Machine-learning estimates, not calculations

{"compound": "Cmcm ZrSi(111) on Pnma FeB(110)", "method": "ML-r²SCAN+rVV10", "ideal work of separation [J m⁻²]": 3.14}
{"compound": "tetragonal Pt2Si(100)/rhombohedral Ba2PCl(0001)", "method": "ML-r²SCAN+rVV10", "remark": "this method failed a lab check: work of separation", "ideal work of separation [J m⁻²]": 0.65}
{"compound": "cubic BaNbO3(100)/cubic C(111)", "method": "ML-r²SCAN+rVV10", "remark": "this method failed a lab check: work of separation", "ideal work of separation [J m⁻²]": 3.39}
{"compound": "orthorhombic K2PtS2(001)/tetragonal AgTcO4(001)", "method": "ML-r²SCAN+rVV10", "ideal work of separation [J m⁻²]": 0.45}